Formula  Symmetry  Theory  Energy of formation [eV/atom]
trigonal NaCo(SO4)2  #147  ML-r²SCAN+U  -1.57
Zn2Si2Sb3As  C2  ML-DFT-r2SCAN  -0.06
Ba$_3$Cu$_4$Rh$_2$  C2/m  ML-DFT-r2SCAN  -0.10
PrAl2AsN4  Cmc21  ML-r²SCANh  -1.11
LuRu$_3$B$_2$  P6/mmm  ML-DFT-r2SCAN  -0.50
YLaLiMn  Amm2  ML-DFT-r2SCAN  0.08
Ca$_2$Y$_2$Nb$_3$Te$_3$Au  P$\bar{6}$m2  ML-r²SCAN+rVV10  -0.88
Fe$_3$Ni$_6$SbP$_2$  P4/mmm  ML-DFT-r2SCAN  -0.23